According to ML-r2SCAN meta-GGA, monoclinic Cu3O2(SeO4) (space group P2_1) has a hole effective mass of 8.1 m0. According to ML-r²SCAN+rVV10 with HSE06 band edges, Pm-3m NiAl(110) on P-4m2 AlInP2(100) [zincblende (110)] (remark: this method failed a lab check) has a Schottky barrier Φn of 0.78 eV. At the ML-r2SCAN meta-GGA level, tetragonal scandium iridium germanide ScIrGe3 (space group I4mm) shows a ρ(300 K) of 42.6 uOhm cm. According to ML-r2SCAN meta-GGA, a (110)-oriented surface of tetragonal calcium gadolinium yttrium carbide CaGd3Y4C8 (space group I4/mmm) has a surface formation energy of 0.97 J/m². At the ML-r2SCAN meta-GGA level, tetragonal ordered Hf0.5Zr1.5Au (space group P4mm) shows a predicted E_gap of 0.00 eV. At the ML-r2SCAN meta-GGA level, the neutral Y vacancy (V(Y)) in monoclinic Y3Pd2Cu intermetallic (space group P2_1/m) (yttrium-rich environment) shows a defect formation energy of 2.47 eV. At the ML-r2SCAN meta-GGA level, YAg3Cl6 (space group C2/m) shows a formation energy of -1.43 eV/atom. According to ML-r²SCAN with HSE06 band edges, the Pt3Sn/H-terminated diamond(111) contact (remark: this method failed a lab check) has a Schottky barrier Φn of 4.72 eV. According to ML-r²SCAN+rVV10 with HSE06 band edges, a film of orthorhombic V2B3(010) on chalcopyrite AgGaTe2(110) (remark: this method failed a lab check) has a Schottky barrier Φn of 0.43 eV. At the ML-r2SCAN meta-GGA level, tetragonal Mg8V2Cu3 intermetallic (space group P4/mcc) shows a predicted E_gap of 0.00 eV. At the ML-HSE06 hybrid DFT level, a-Ge49Se33Sb14Te4 (remark: a learned potential made the glass) shows a predicted Eg (without band tails) of 1.46 eV. According to ML-r2SCAN meta-GGA, a neutral Mn vacancy in Fe2MnGa (space group Immm) (Mn-rich) has a defect formation energy of 1.48 eV. According to ML-r2SCAN meta-GGA, cubic cadmium samarium selenide CdSm2Se4 (space group Fd-3m) has a bulk modulus B of 55 GPa. At the ML-r²SCAN+rVV10 level, Rb4Ba3CaH12 (space group C2/m) shows an average electron effective mass of 0.71 m0. According to an ML model of the study of a defect (r²SCAN, against HSE06's band edges), an O-for-P substitution (O(P)) in monoclinic zinc phosphide ZnP2 (space group P2_1/c) (remark: further charges may be stable) has an energy of formation of the defect with the Fermi energy at the gap centre, in the growth limit that favours it of 2.18 eV. At the ML-r2SCAN meta-GGA level, triclinic C15H17ClCuN2O2 (space group P-1) (temperature: 300) shows a lattice contribution to the thermal conductivity at 300 K (directional average, single isotope per element, r2SCAN + BTE) of 1.51 W/m·K. At the ML-r2SCAN meta-GGA level, Sc6As2PS3 (space group C2/m) shows a bulk modulus B of 98 GPa. At the ML-r2SCAN meta-GGA level, V6Fe3CoSiPt4Rh (space group Pmn21) shows a modulus of rigidity of 90 GPa. At the ML-HSE06 hybrid DFT level, monoclinic V12H17NSe2 (space group P2_1) shows a predicted E_gap of 1.35 eV. At the ML-r2SCAN meta-GGA level, bromine in molybdenum at 900 K shows a segregation free energy at grain boundaries (ΔF_seg) of -1.69 eV. According to ML-r²SCAN with HSE06 band edges, the VH2/c-BN(110) contact (remark: this method failed a lab check) has a Schottky barrier Φn of 3.04 eV. At the ML-r2SCAN meta-GGA level, a (001)-oriented surface of monoclinic ordered K1.5Na0.5SnO3 (space group C2/m) (from the bulk band edges) shows an E_vac − E_VBM of 2.08 eV. At the ML-r2SCAN meta-GGA level, CdTeO3 (space group P21/m) shows an ε(0) of 14.8. According to ML-r²SCAN+rVV10 with HSE06 band edges, a S-on-Mg antisite (S(Mg)) in orthorhombic mercury magnesium sulfide Hg2MgS3 (space group Imm2) (remark: further charges may be stable) has a transition level ε(+/0) measured from the VBM of 0.84 eV.